Estimates, from a fitted model

# ML-estimated ΔH_f [eV per atom]
GeBGd: -0.74
Mg2AsHO5 (Pnnm): -2.26
SnAs2: -0.08
DySCl: -2.47
La3Fe5O12: -2.56
K2PdBr7Cl3: -0.88
ZrI4: -1.01
Ho2Tl (P63/mmc): -0.44
InH3: 0.33
Zn2MgGe2O7 (P-421m): -2.15
Tl6In4Hg2Te11: -0.33
K4Eu3Re2Br18: -1.63
CaAl: -0.30
CMo: -0.19
SrMn2Al2Ga4O12: -2.63
Br6CdGe: -0.85